Machine-learning estimates.

Task: estimate the ML-r2SCAN result for the a-SiO2/a-HfO2 interface with TaO_x interlayer (remark: a learned potential made the glass; this method failed a lab check; the HfO2 is largely crystalline).
Answer: ΔV_T -0.220 V